Approximate values from a learned model (not first-principles results)

ML-r²SCAN predicts that tetragonal W₂V₅InB₂ in P4/mbm, tetragonal has a resistivity × MFP along the best axis of 14.3 ×10⁻¹⁶ Ω m².